Calculated results with some random noise added

We ran approximate r²SCAN on V_Si-mediated P_Si diffusion in 4H-SiC (space group P6_3mc, no. 186) (1+ charge state) (remark: The program warned of excitonic_instability at the lowest form or on the highest hop, so an electronic state may not be the lowest; At the highest saddle the closed shell isn't the lowest electronic state; If the spin changes on the way, to 2 unpaired electrons, the barrier in r2SCAN could be as low as 5.53 eV; If the spin changes on the way, to 2 unpaired electrons, the barrier in HSE06 could be as low as 6.24 eV) and found that its migration energy in the (0 0 1) plane is 5.86 eV. When the carbon–magnesium complex (CAl–MgAl) in alpha-Al2O3 (space group R-3c, no. 167) is calculated with approximate HSE06, the pair binding energy for C_Al[+2] + Mg_Al[0] -> (C_Al-Mg_Al)[+2] (energy released on pairing) is 1.55 eV. We ran approximate r²SCAN on V_Ni-mediated Co_Ni diffusion in fluorite-type NiSi2 (space group Fm-3m, no. 225) (remark: The final single points moved r2SCAN's barrier by +0.30 eV, so it depends on the k-points, or on which electronic state a run finds; In r2SCAN the search met a form with two or more host atoms on other elements' sites, 2.0 eV under the path's top; The r2SCAN search in 96 sites also met a path whose top is at only about 3.0 eV) and found that its migration barrier in all three dimensions is 4.13 eV. We ran approximate HSE06 on the titanium–vacancy complex (TiHf–VHf) in baddeleyite-type HfO2 (remark: the host may rearrange around Ti_Hf–v_Hf(0); the host may rearrange around Ti_Hf–v_Hf(-1); Ti_Hf–v_Hf can rearrange into a lower defect) and found that its acceptor ionization energy (0/-1) is 2.52 eV. We ran approximate HSE06 on the niobium–silicon complex (NbZr–SiZr) in monoclinic ZrO2 (space group P2_1/c, no. 14) (remark: some electrons of Nb_Zr–Si_Zr(-2) may be the host's own) and found that its pair binding energy for Nb_Zr[-1] + Si_Zr[-1] -> (Nb_Zr-Si_Zr)[-2] (energy released on pairing) is -0.08 eV. We ran approximate HSE06 on the gold–boron complex (AuSi–BSi) in diamond cubic Si and found that its pair binding energy for Au_Si[+1] + B_Si[-1] + h⁺ -> (Au_Si-B_Si)[+1] (energy released on pairing) is 0.65 eV. When zinc diffusing interstitially in zinc-blende BN (space group F-43m, no. 216) (neutral charge state) is calculated with approximate r²SCAN (remark: At the highest saddle the closed shell isn't the lowest electronic state), the migration barrier in all three dimensions is 4.89 eV. We ran approximate HSE06 on the tin–vacancy complex (SnZn–VZn) in wurtzite ZnO (space group P6_3mc, no. 186) and found that its pair binding energy for Sn_Zn[+2] + V_Zn[-1] -> (Sn_Zn-V_Zn)[+1] (energy released on pairing) is 1.75 eV.